Machine-learning estimates for real and hypothetical materials

ML-r2SCAN run on ScHf3C4 (P2/m), (100) slab finished: work function = 4.59 eV
ML-r2SCAN run on crystalline Hf3PtN4/a-ZrO2 interface (remark: a learned potential made the glass) finished: unrelaxed work of separation = 2.41 J/m²
ML-HSE06 run on GdSc3O6 (P21/m), V_O center (remark: further charges may be stable) finished: transition level above valence band (+1/0) = 4.04 eV
ML-DD-RSH-CAM run on BiIrS (P213), Cl_S center (remark: further charges may be stable) finished: transition level above valence band (+1/0) = 1.29 eV
ML-r2SCAN+rVV10 with HSE06 band edges run on hexagonal ZrB2(10-11)/monoclinic Cu2SiSe3(010) (remark: this method failed a lab check) finished: electron barrier = 0.54 eV
ML-r2SCAN with HSE06 band edges run on NiSb2 on Ga2AsSb(001) (remark: this method failed a lab check) finished: electron barrier = 0.27 eV
ML-r2SCAN run on Ga (P63/mmc), dilute Au solute finished: heat of solution from its element = 0.03 eV
ML-r2SCAN+rVV10 run on cubic CdTe(110)/hexagonal CdS(10-10) junction (remark: this method failed a lab check) finished: work of separation = 0.41 J/m²
ML-HSE06 + spin-orbit coupling run on Zn0.875Cd0.125O/Ga0.9375Al0.0625N, pseudomorphic on In0.3125Ga0.6875N(0001) (remark: this method failed a lab check) finished: hole barrier from the first layer into the second = 0.03 eV
ML-r2SCAN+rVV10 run on Cd2Al2O5 (Cc) finished: predicted band gap = 1.88 eV
ML-r2SCAN run on CuSbF7 (F222) (remark: without LO-TO splitting) finished: highest zone-center phonon frequency = 687 cm⁻¹
ML-r2SCAN run on La2Te3 (C2/m) finished: static dielectric constant = 18.4
ML-r2SCAN run on L21 Ni2TaGa finished: bulk modulus = 216 GPa
ML-r2SCAN+rVV10 run on cubic SrSe(100)/cubic BaZrO3(100) junction (remark: this method failed a lab check) finished: work of separation = 0.97 J/m²
ML-r2SCAN+rVV10 run on HfGeSe3 (Pnma) finished: hole mass = 0.87 m_e
ML-r2SCAN run on Ti6CrRh5 (Cmmm), (100) surface finished: work function = 4.38 eV